Estimated by a model fitted to DFT

At the surrogate r2SCAN+rVV10 level, the cubic LaPt₂ (111)/C15 YPt₂ (111) interface shows a work of separation of 3.81 J/m².
At the surrogate r2SCAN+rVV10 level, Pm-3m TiRu(111) on P63/mmc VP(10-10) shows a work of separation of 3.88 J/m².
According to surrogate r2SCAN+rVV10, a Pb (001) coating on γ-LiAlO2-type LiAlO₂ (100) (remark: this method failed a lab check: a work of adhesion's change between two substrates) has a work of separation of 0.32 J/m².
According to surrogate r2SCAN+rVV10, the cubic LaTe (100)/CsCl-type TmTl (100) interface has a work of separation of 1.41 J/m².
At the surrogate r2SCAN+rVV10 level, the cubic ZrC (100)/cubic TiRu (100) interface shows a work of separation of 3.45 J/m².
At the surrogate r2SCAN+rVV10 level, Pbam Y4C5(010) on Fm-3m Mg2Si(110) (remark: this method failed a lab check: work of separation) shows a work of separation of 1.83 J/m².
According to surrogate r2SCAN+rVV10, the rhombohedral LiPb (011̄2)/cubic Ir (100) interface has a work of separation of 3.16 J/m².
According to surrogate r2SCAN+rVV10, Fm-3m Pt(100) on Fm-3m Cu(111) has a work of separation of 4.13 J/m².